Compound	Theory	Remark	Result
rhombohedral indium monoselenide (0001)/calcium selenide (100) junction	ML-r2SCAN+rVV10 with HSE06 band edges	-	VBO (InSe − CaSe) -0.5 eV
calcium fluoride (111)/HgCdTe$_{2}$ (100) [zincblende (110)] junction, fit 3	ML-r2SCAN+rVV10 with HSE06 band edges	-	VBO (CaF$_{2}$ − HgCdTe$_{2}$) -4.9 eV
magnesium germanium arsenide (001)/cuprous oxide (110) junction	ML-r2SCAN+rVV10 with HSE06 band edges	-	VBO (MgGeAs$_{2}$ − Cu$_{2}$O) 0.5 eV
hexagonal silicon nitride (11-20)/zinc germanium arsenide (101) junction	ML-r2SCAN+rVV10 with HSE06 band edges	-	VBO (Si$_{3}$N$_{4}$ − ZnGeAs$_{2}$) -2.0 eV
P213 ZrOS(110) on P-4m2 AlGaAs2(001) [zincblende (100)], fit 3	ML-r2SCAN+rVV10 with HSE06 band edges	-	VBO (ZrOS − AlGaAs$_{2}$) -2.1 eV
germanium (111)/BaB$_{2}$Se$_{6}$ (001) junction	ML-r2SCAN+rVV10 with HSE06 band edges	-	VBO (Ge − BaB$_{2}$Se$_{6}$) 1.5 eV
K$_{2}$MgH$_{4}$ (001)/magnesium hydride (110) junction	ML-r2SCAN+rVV10 with HSE06 band edges	-	VBO (K$_{2}$MgH$_{4}$ − MgH$_{2}$) 2.1 eV
strontium disulfide (001)/SrGd$_{2}$O$_{4}$ (100) junction	ML-r2SCAN+rVV10 with HSE06 band edges	4f levels left out	VBO (SrS$_{2}$ − SrGd$_{2}$O$_{4}$) 0.6 eV
hexagonal cadmium sulfide (11-20)/magnesium selenide (100) junction	ML-r2SCAN+rVV10 with HSE06 band edges	-	VBO (CdS − MgSe) -0.6 eV
aluminum antimonide (110)/arsenic pentoxide (110) junction	ML-r2SCAN+rVV10 with HSE06 band edges	-	VBO (AlSb − As$_{2}$O$_{5}$) 3.0 eV
trigonal lanthanum oxide (0001)/barium stannate (110) junction, fit 2	ML-r2SCAN+rVV10 with HSE06 band edges	-	VBO (La$_{2}$O$_{3}$ − BaSnO$_{3}$) 0.8 eV
tungsten diselenide (0001)/barium magnesium tungstate (111) junction	ML-r2SCAN+rVV10 with HSE06 band edges	-	VBO (WSe$_{2}$ − Ba$_{2}$MgWO$_{6}$) 0.2 eV
lanthanum oxyfluoride (001)/cubic strontium zirconate (100) junction	ML-r2SCAN+rVV10 with HSE06 band edges	-	VBO (LaOF − SrZrO$_{3}$) 0.3 eV
beryllium silicon nitride (010)/thulium oxysulfide (0001) junction	ML-r2SCAN+rVV10 with HSE06 band edges	4f levels left out	VBO (BeSiN$_{2}$ − Tm$_{2}$O$_{2}$S) -0.1 eV
P-3m1 SnS2(0001) on P63/m Si3N4(11-20)	ML-r2SCAN+rVV10 with HSE06 band edges	-	VBO (SnS$_{2}$ − Si$_{3}$N$_{4}$) -0.2 eV
gallium arsenide (110)/gallium(III) selenide (010) junction	ML-r2SCAN+rVV10 with HSE06 band edges	-	VBO (GaAs − Ga$_{2}$Se$_{3}$) 0.9 eV
cubic germanium telluride (110)/Sr$_{2}$ZnN$_{2}$ (001) junction	ML-r2SCAN+rVV10 with HSE06 band edges	-	VBO (GeTe − Sr$_{2}$ZnN$_{2}$) 0.2 eV
Cmcm CaSO4(010) on Ima2 Ca2Al2O5(110)	ML-r2SCAN+rVV10 with HSE06 band edges	-	VBO (CaSO$_{4}$ − Ca$_{2}$Al$_{2}$O$_{5}$) -2.7 eV
SrIn$_{2}$P$_{2}$ (0001)/zinc germanium nitride (010) junction	ML-r2SCAN+rVV10 with HSE06 band edges	-	VBO (SrIn$_{2}$P$_{2}$ − ZnGeN$_{2}$) 1.8 eV
cesium bromide (110)/barium tungstate (001) junction	ML-r2SCAN+rVV10 with HSE06 band edges	-	VBO (CsBr − BaWO$_{4}$) 1.3 eV
indium monoselenide (0001) (P-6m2)/hafnium silicate (100) junction	ML-r2SCAN+rVV10 with HSE06 band edges	-	VBO (InSe − HfSiO$_{4}$) 3.5 eV
Ba$_{3}$In$_{2}$O$_{6}$ (001)/lanthanum copper oxyselenide (102) junction	ML-r2SCAN+rVV10 with HSE06 band edges	-	VBO (Ba$_{3}$In$_{2}$O$_{6}$ − LaCuOSe) -1.8 eV
barium fluoride (111)/hafnium germanate (112) junction, fit 4	ML-r2SCAN+rVV10 with HSE06 band edges	-	VBO (BaF$_{2}$ − HfGeO$_{4}$) -1.9 eV
yttrium orthosilicate (11-1)/calcium hexafluoroplatinate (01-12) junction	ML-r2SCAN+rVV10 with HSE06 band edges	-	VBO (Y$_{2}$SiO$_{5}$ − CaPtF$_{6}$) 1.2 eV